Estimates for ideal, clean interfaces

a TiC(100) (Fm-3m)/Cs2GeF6(110) (Fm-3m) stack was studied in ML-estimated r²SCAN+rVV10 (remark: this method failed a lab check: work of separation), where its work of interfacial separation equals 0.4 J/m².

a NbN(100) (Fm-3m)/Nb3Si2(100) (P4/mbm) stack was studied in ML-estimated r²SCAN+rVV10, where its work of interfacial separation equals 2.9 J/m².

Within ML-estimated r²SCAN+rVV10, P42/mnm Ti2N(110) on P21/m TaS3(10-1) is found to have a work of interfacial separation of 3.7 J/m².

Within ML-estimated r²SCAN+rVV10, a LaMg(110) (Pm-3m)/Si(111) (Fd-3m) stack (remark: this method failed a lab check: work of separation) is found to have a work of interfacial separation of 2.9 J/m².

a Nb3B2(111) (P4/mbm)/Ni2Ge(101) (Pnma) stack was studied in ML-estimated r²SCAN+rVV10, where its work of interfacial separation equals 4.2 J/m².

Within ML-estimated r²SCAN+rVV10, an Al2O3(11-23) (R-3c)/GaN(10-10) (P6_3mc) stack is found to have a work of interfacial separation of 1.9 J/m².

Within ML-estimated r²SCAN+rVV10, orthorhombic perovskite-type SrHfO3(001) covered by Os(0001) (remark: this method failed a lab check: a work of adhesion's change between two substrates) is found to have a work of separation (WoS) of 1.5 J/m².

Within ML-estimated r²SCAN+rVV10, a MoO2(001) (P4_2/mnm)/PbS(100) (Fm-3m) stack (remark: this method failed a lab check: work of separation) is found to have a work of interfacial separation of 0.8 J/m².

Within ML-estimated r²SCAN+rVV10, a ZnGa2Te4(100) (I-4)/SrZrO3(010) (Pnma) stack is found to have a work of interfacial separation of 0.4 J/m².

a GaSe(0001) (P-6m2)/CdS(11-20) (P6_3mc) stack was studied in ML-estimated r²SCAN+rVV10, where its work of interfacial separation equals 0.2 J/m².

P42/mnm CoGa3(111) on Pnma Sn2S3(001) was studied in ML-estimated r²SCAN+rVV10 (remark: this method failed a lab check: work of separation), where its work of interfacial separation equals 0.6 J/m².

a Ti5Te4(100) (I4/m)/BiTi8O7(010) (Cmmm) stack was studied in ML-estimated r²SCAN+rVV10, where its work of interfacial separation equals 0.6 J/m².

a Ba2PdF6(100) (Cmce)/LaCuOSe(102) (P4/nmm) stack was studied in ML-estimated r²SCAN+rVV10, where its work of interfacial separation equals 0.9 J/m².

Fm-3m Au(100) on I4/mcm Fe2B(001) was studied in ML-estimated r²SCAN+rVV10, where its work of interfacial separation equals 3.3 J/m².

a CoSn2(101) (I4/mcm)/4H SiC(11-20) stack was studied in ML-estimated r²SCAN+rVV10 (remark: this method failed a lab check: work of separation), where its work of interfacial separation equals 2 J/m².

Within ML-estimated r²SCAN+rVV10, I41/amd Sn(100) on P-3m1 MgI2(01-11) (remark: this method failed a lab check: work of separation) is found to have a work of interfacial separation of 0.3 J/m².

a MgAg(110) (Pm-3m)/Ti2Se(100) (Pnnm) stack was studied in ML-estimated r²SCAN+rVV10, where its work of interfacial separation equals 2.1 J/m².

Within ML-estimated r²SCAN+rVV10, a LaRu2(110) (Fd-3m)/YFeO3(001) (Pnma) stack (remark: this method failed a lab check: work of separation) is found to have a work of interfacial separation of 2.6 J/m².

Within ML-estimated r²SCAN+rVV10, a HfRu(110) (Pm-3m)/YSi(010) (Cmcm) stack is found to have a work of interfacial separation of 2.3 J/m².

Within ML-estimated r²SCAN+rVV10, a PtTe(0001) (R-3m)/TiGe2(111) (Fddd) stack is found to have a work of interfacial separation of 0.7 J/m².

a Mg2Ge(110) (Fm-3m)/PbTi3O7(100) (P2_1/m) stack was studied in ML-estimated r²SCAN+rVV10, where its work of interfacial separation equals 1 J/m².

Within ML-estimated r²SCAN+rVV10, a BaAg5(11-21) (P6/mmm)/MgTiO3(01-12) (R-3) stack (remark: this method failed a lab check: work of separation) is found to have a work of interfacial separation of 0.9 J/m².

a TbTe(100) (Fm-3m)/Ca3BiN(100) (Pm-3m) stack was studied in ML-estimated r²SCAN+rVV10 (remark: this method failed a lab check: work of separation), where its work of interfacial separation equals 0.9 J/m².

Within ML-estimated r²SCAN+rVV10, Cmcm ScGe(010) on Fm-3m LaMg3(110) is found to have a work of interfacial separation of 1.5 J/m².